Predictions of a model fitted to DFT (not first-principles results)

Task: estimate the ML-r2SCAN+rVV10 result for tetragonal K₂MgSnSe₄ (space group I4̄2m, #121).
Answer: estimated Eg 2.38 eV

Q: What does ML-r2SCAN+rVV10 give for Ge₀.₆₁Bi₀.₂₉Hf₀.₁O₁.₈₆ glass (remark: a learned potential made the glass)?
A: The per-atom formation energy is -1.83 eV per atom.

Q: What does ML-r2SCAN and PBEsol+U give for orthorhombic MnSb₂O₄ (space group Pnma, #62)?
A: The electronic dielectric constant is 5.20.

Q: What does ML-r2SCAN with hybrid band edges give for amorphous Si₀.₆Al₀.₄O₁.₈ deposited on GaAs (remark: a learned potential made the glass; this method failed a lab check)?
A: The conduction band offset (Si₀.₆Al₀.₄O₁.₈ relative to GaAs) is 3.53 eV.

Task: estimate the ML-DFT (r2SCAN) result for amorphous P59Ta23Nb18 oxide (remark: a learned potential made the glass).
Answer: static dielectric constant 10.8

Task: estimate the ML-HSE06 + SOC result for the junction between AlGaAs (Al fraction 0.375) and InAlP (In fraction 0.5625) on GaAs(110) (remark: this method failed a lab check).
Answer: Ec(In₀.₅₆₂₅Al₀.₄₃₇₅P) - Ec(Al₀.₃₇₅Ga₀.₆₂₅As) -0.18 eV

Task: estimate the ML-DFT (r2SCAN) result for Al3Ir on amorphous SiO2 (remark: a learned potential made the glass; this method failed a lab check).
Answer: effective work function 3.91 eV

Task: estimate the ML-r2SCAN+rVV10 with HSE06 band edges result for P-3m1 PtSe2(0001) on Pnna GeAsSe(001) (remark: this method failed a lab check).
Answer: electron barrier height 1.08 eV

Q: What does ML-r2SCAN+rVV10 with HSE06 band edges give for a film of GeAsSe (001) on SiS₂ (010)?
A: The Ev(GeAsSe) - Ev(SiS₂) is 0.86 eV.

Task: estimate the ML-DFT-PBEsol result for cubic Pt₆Ga₂B (space group Fm3̄m, #225).
Answer: bulk elastic modulus 225 GPa

Q: What does ML-DFT (r2SCAN) give for the (02-21) surface of Ba2AgP (space group R3m)?
A: The γ_surf is 0.41 J m-2.

Q: What does ML-hybrid DFT (HSE06) give for orthorhombic BeAl₂SiN₄ (space group Pna2₁, #33)?
A: The estimated Eg is 6.34 eV.